Surrogate-model predictions

Calculations on LaPt2(110) (Fd-3m)/LaBi(100) (Fm-3m) with ML-r2SCAN+rVV10 yield a work of separation of 1.7 J/m².

With ML-r2SCAN+rVV10, we obtain for Os(0001) in contact with corundum-type In2O3(0001) (remark: this method failed a lab check: a work of adhesion's change between two substrates) a work of separation of 1.3 J/m².

With ML-r2SCAN+rVV10, we obtain for Fm-3m Ag(110) on C2/c Cu6Sn5(100) a work of separation of 1.8 J/m².

With ML-r2SCAN+rVV10, we obtain for InGaSb2(100) (P-4m2) [zincblende (110)]/CuI(10-10) (P63mc) a work of separation of 0.2 J/m².